Surrogate-model predictions

Formula	Symmetry	Case	Method	Remark	Result
GaSb	F-43m	interstitial B diffusion, zinc-blende, charge +3	estimated r2SCAN	-	energy barrier for diffusion (excluding formation) 0.85 eV
rutile SnO2	-	C substituting for O and Ga on the Sn sublattice on neighbouring sites	surrogate HSE06	shallow levels aren't counted	transition level above valence band (+5/+3) 1.56 eV
In2O3	-	interstitial Ti in the +3 charge state, bixbyite	ML-predicted HSE06	-	migration barrier 1.28 eV
β-Ga2O3	-	interstitial Ga next to interstitial Li	ML-estimated HSE06	-	binding energy (positive if they attract) (Ga_i(+1) + Li_i(+1) + 2 e⁻ → Ga_i–Li_i(0)) -0.02 eV
HfO2	Pca21	first-neighbour pair formed by the Mo_Hf substitutional defect and W substituting for Hf	ML-predicted HSE06	shallow levels aren't counted	thermodynamic charge transition level (+1/0) from the valence band 3.52 eV
zinc-blende GaAs	F-43m	complex of K substituting for Ga and interstitial Mn	estimated HSE06	-	association energy for K_Ga(-2) + Mn_i(+1) → K_Ga–Mn_i(-1) 0.98 eV
4H-SiC	P63mc	Be on Si's site next to interstitial vanadium (V, which isn't a vacancy)	ML-HSE	shallow levels aren't counted	(+2/+1) CTL above the VBM 0.29 eV
α-Al2O3	-	Cl substituting for O next to interstitial Cr	ML-HSE06	-	defect-pair binding energy for Cl_O(-1) + Cr_i(-1) → Cl_O–Cr_i(-2) 0.88 eV
zinc-blende BAs	-	H on interstitial sites carrying total charge -1	ML-estimated r2SCAN	-	long-range migration barrier 1.12 eV
rhombohedral LaAlO3	R-3c	Si_Al substitutional defect as a nearest neighbour of Cd substituting for La	surrogate HSE06	-	reaction energy gain for Cd_La(+1) + Si_Al(+1) → Cd_La–Si_Al(+2) 0.02 eV
MgO	Fm-3m	Se-on-O substitution next to substitutional Sb on the Mg site	surrogate HSE06	-	charge-conserving binding energy for Sb_Mg(+3) + Se_O(0) → Sb_Mg–Se_O(+3) 0.5 eV
wurtzite AlN	-	Ga_Al-Nb_Al pair	ML-predicted HSE06	-	charge-conserving binding energy for Ga_Al(0) + Nb_Al(-1) → Ga_Al–Nb_Al(-1) 0.09 eV
crystalline InGaZnO4, with Ga and Zn ordered in rows	-	first-neighbour pair formed by the Ag-on-Ga substitution and Mg occupying one Zn site	ML-HSE06	-	binding energy of the +1 complex 0.03 eV
2H-WS2	-	Zn replacing a W atom beside substitutional Mg on the W sublattice	ML-HSE06	shallow levels aren't counted	-2/-3 ionization level above the VBM 1.13 eV
bixbyite Y2O3	-	Ga_Y substitutional defect adjacent to Zr substituting for Y	surrogate HSE06	shallow levels aren't counted	position of the +1/-1 level above the VBM 4.76 eV
hafnon, HfSiO4	-	Al_Hf-Zn_Si complex	ML-estimated HSE06	shallow levels aren't counted	(0/-1) level measured from the valence band maximum 1 eV
cuprite Cu2O	-	Sc on Cu's site next to interstitial C	ML-HSE06	-	complex binding energy with E_F at the valence band's top -0.45 eV
HfZrO4	Pc	complex of Co at an interstitial site and the B_Zr substitutional defect at nearest-neighbour separation, an ordered alloy	ML-estimated HSE06	shallow levels aren't counted	ε(0/-1) − E_V 4.32 eV
h-BN	-	Be at a site normally held by B directly beside substitutional Sc on the B site	surrogate HSE06	shallow levels aren't counted	ε(0/-1) − E_V 1.69 eV
α-quartz SiO2	-	nearest-neighbor pair of K at a Si site and As substituting for O	ML-HSE06	shallow levels aren't counted	energy of the +2/+1 transition above the valence band top 1.88 eV
2H-MoS2	P63/mmc	Mg on Mo's site next to interstitial S	ML-estimated HSE06	-	binding energy of the complex formed via Mg_Mo(0) + S_i(+1) → Mg_Mo–S_i(+1) 2.43 eV
Ge	Fd-3m	+2 state of substitutional Nb on the Ge sublattice diffusing with a Ge vacancy, diamond-cubic	ML-predicted r2SCAN	-	migration barrier 1.67 eV
cubic scandia	Ia-3	complex formed by In substituting for Sc and a vanadium interstitial defect	ML-estimated HSE06	shallow levels aren't counted	acceptor level (0/−) below Ec 0.76 eV
monoclinic ZrO2	P21/c	Si_Zr substitution beside substitutional Ba on the Zr sublattice	surrogate HSE06	shallow levels aren't counted	position of the 0/-2 level above the VBM 1.89 eV